Values estimated by a neural network for materials that may not exist:

We ran ML-r2SCAN meta-GGA on a neutral missing scandium atom in orthorhombic FeMgSc$_3$ [Pmma] (scandium chemical potential at its upper limit) and found that its E$_{form}$ is 1.7 eV. When a neutral missing sulfur atom in orthorhombic Ag$_8$SiS$_6$ [Pna2$_1$] (sulfur chemical potential at its upper limit) is calculated with ML-r2SCAN meta-GGA, the E$_{form}$ is 1.6 eV. When a neutral missing yttrium atom in hexagonal Y$_5$Te$_3$ [P6$_3$/mcm] (yttrium chemical potential at its upper limit) is calculated with ML-r2SCAN meta-GGA, the E$_{form}$ is 0.3 eV. We ran ML-r2SCAN meta-GGA on a neutral missing fluorine atom in monoclinic Cu$_5$Ca$_2$F$_{14}$ [C2/c] (fluorine chemical potential at its upper limit) and found that its E$_{form}$ is 3.5 eV. When a neutral missing sulfur atom in monoclinic ZnMg$_2$S$_3$ [Cc] (sulfur chemical potential at its upper limit) is calculated with ML-r2SCAN+rVV10, the E$_{form}$ is 4.4 eV. When a neutral Br vacancy in GeSBr2 [C2] (Br-rich) is calculated with ML-r2SCAN+rVV10, the E$_{form}$ is 1.8 eV. We ran ML-r2SCAN meta-GGA on a neutral missing strontium atom in monoclinic Pt$_2$Sr$_2$Si [C2/c] (strontium chemical potential at its upper limit) and found that its E$_{form}$ is 1.9 eV. When a neutral missing gold atom in monoclinic Zn$_3$AuSc$_6$ [P2$_1$/m] (gold chemical potential at its upper limit) is calculated with ML-r2SCAN meta-GGA, the E$_{form}$ is 3.0 eV. When a neutral O vacancy in Cu2Ga2O5 [Pna21] (O-rich) is calculated with ML-r2SCAN meta-GGA, the E$_{form}$ is 3.3 eV. When a neutral oxygen-site vacancy in BaCu₂O₅Y [P4/nmm] (at the O-rich extreme) is calculated with ML-r2SCAN+U, the E$_{form}$ is 1.0 eV. When a neutral O vacancy in Na4Be3As3O12F [P-43n] (O-rich) is calculated with ML-r2SCANh, the E$_{form}$ is 3.2 eV. We ran ML-r2SCAN meta-GGA on a neutral missing oxygen atom in triclinic C$_7$H$_5$BrO$_3$ [P-1] (oxygen chemical potential at its upper limit) and found that its E$_{form}$ is 2.3 eV. When a neutral missing iron atom in monoclinic Fe$_3$AgY$_3$ [C2/m] (iron chemical potential at its upper limit) is calculated with ML-r2SCAN meta-GGA, the E$_{form}$ is 0.7 eV. We ran ML-r2SCAN+rVV10 on a neutral missing cadmium atom in tetragonal ordered CdTe$_{0.5}$Se$_{0.25}$S$_{0.25}$ [I-4] (cadmium chemical potential at its upper limit) and found that its E$_{form}$ is 3.1 eV. When a neutral missing selenium atom in monoclinic Hf$_9$Ge$_3$TeSe$_{10}$ [C2/m] (selenium chemical potential at its upper limit) is calculated with ML-r2SCAN meta-GGA, the E$_{form}$ is 3.9 eV. When a neutral missing platinum atom in hexagonal Pt$_7$Ca$_{10}$Si$_3$ [P6$_3$/mcm] (platinum chemical potential at its upper limit) is calculated with ML-r2SCAN meta-GGA, the E$_{form}$ is 1.7 eV. We ran ML-r2SCAN meta-GGA on a neutral missing cobalt atom in cubic Zn$_3$Co$_5$Er$_8$ [Pm-3m] (cobalt chemical potential at its upper limit) and found that its E$_{form}$ is 0.6 eV. We ran ML-r2SCAN meta-GGA on a neutral missing chromium atom in monoclinic Cr$_3$Y$_2$LaO$_9$ [C2] (chromium chemical potential at its upper limit) and found that its E$_{form}$ is 5.5 eV. When a neutral missing aluminum atom in triclinic Al$_2$SiO$_5$ [P-1] (aluminum chemical potential at its upper limit) is calculated with ML-r2SCAN meta-GGA, the E$_{form}$ is 13.6 eV. When a neutral Ir vacancy in Ge7IrTe16 [I-4] (Ir-rich) is calculated with ML-r2SCAN+rVV10, the E$_{form}$ is 1.3 eV. When a neutral Au vacancy in Rb4Au2AsP [Amm2] (Au-rich) is calculated with ML-r2SCAN+rVV10, the E$_{form}$ is 1.4 eV. We ran ML-r2SCAN meta-GGA on a neutral N vacancy in LuTi2N3 [P-3m1] (N-rich) and found that its E$_{form}$ is 3.3 eV. When a neutral Sc vacancy in Sc4AgZn3 [R-3m] (Sc-rich) is calculated with ML-r2SCAN meta-GGA, the E$_{form}$ is 2.0 eV. When a neutral Si vacancy in YGeSi [Cmcm] (Si-rich) is calculated with ML-r2SCAN meta-GGA, the E$_{form}$ is 1.1 eV. We ran ML-r2SCAN meta-GGA on a neutral missing gallium atom in rhombohedral Ga$_2$Hf$_2$Lu [R-3m] (gallium chemical potential at its upper limit) and found that its E$_{form}$ is 2.8 eV. When a neutral missing zinc atom in orthorhombic Zn$_3$AuHf$_4$ [Pmm2] (zinc chemical potential at its upper limit) is calculated with ML-r2SCAN meta-GGA, the E$_{form}$ is 2.1 eV. When a neutral missing nickel atom in orthorhombic NiLaSi$_2$ [Cmcm] (nickel chemical potential at its upper limit) is calculated with ML-r2SCAN meta-GGA, the E$_{form}$ is 2.0 eV. When a neutral missing bismuth atom in tetragonal Bi$_2$PdLa [I4/mmm] (bismuth chemical potential at its upper limit) is calculated with ML-r2SCAN meta-GGA, the E$_{form}$ is 1.2 eV. When a neutral missing tellurium atom in monoclinic Ge$_4$H$_{20}$MnN$_4$Te$_2$ [C2/c] (tellurium chemical potential at its upper limit) is calculated with ML-r2SCAN+rVV10, the E$_{form}$ is 1.2 eV. When a neutral missing antimony atom in monoclinic OsNiSb$_4$ [P2$_1$] (antimony chemical potential at its upper limit) is calculated with ML-r2SCAN meta-GGA, the E$_{form}$ is 3.0 eV. When a neutral missing oxygen atom in monoclinic Au$_2$Sc$_3$Lu$_9$Y$_2$O$_{22}$ [C2] (oxygen chemical potential at its upper limit) is calculated with ML-r2SCAN meta-GGA, the E$_{form}$ is 4.6 eV. We ran ML-r2SCAN meta-GGA on a neutral missing indium atom in trigonal InWSc$_2$ [P-3m1] (indium chemical potential at its upper limit) and found that its E$_{form}$ is 2.3 eV.